Sr₃Pu₃Fe₂O₁₂ (ML-estimated energy of formation: -3.2 eV/atom)